## SrIn2SnS6 (C2/c)
ML-r²SCAN+rVV10 shifted to the HSE06 gap results
absorption coefficient at 589 nm from direct transitions: 2.3 per μm

## Tl8TeMo6O24 (C2/m)
ML-r²SCAN shifted to the HSE06 gap results
absorption coefficient at 589 nm from direct transitions: 0.0 per μm

## monoclinic PtP2O5 (C2/c)
ML-r²SCAN+rVV10 shifted to the HSE06 gap results
absorption coefficient at 589 nm from direct transitions: 0.0 per μm

## K2Li(NH2)3 (P42/m)
ML-r²SCAN shifted to the HSE06 gap results
absorption coefficient at 589 nm from direct transitions: 0.0 per μm

## CeCaF6 (Immm)
ML-r²SCAN+U shifted to the HSE06 gap results
absorption coefficient at 589 nm from direct transitions: 0.0 per μm

## triclinic C10H12Ge4O5S (P1)
ML-r²SCAN+rVV10 shifted to the HSE06 gap results
absorption coefficient at 589 nm from direct transitions: 0.0 per μm

## rhombohedral Ba2CaV2O8 (R-3m)
ML-r²SCAN shifted to the HSE06 gap results
absorption coefficient at 589 nm from direct transitions: 0.0 per μm

## monoclinic ordered Cs0.5Na0.5I (P21/m)
ML-r²SCAN+rVV10 shifted to the HSE06 gap results
absorption coefficient at 589 nm from direct transitions: 0.0 per μm